Learned estimates of DFT results for materials that may not exist (not simulated directly):

formula & symmetry & functional & Fermi-level density of states [per eV per atom] \\
\hline
Ga$_{11}$Re$_{3}$ZnZr & P4mm & ML-DFT-r2SCAN & 0.221 \\
AsHf$_{2}$ & Pnma & ML-DFT-r2SCAN & 0.628 \\
CuMoTi$_{2}$ & P4/mmm & ML-DFT-r2SCAN & 0.94 \\
BaGa$_{2}$Pt$_{2}$Zn & P-3m1 & ML-DFT-r2SCAN & 0.413 \\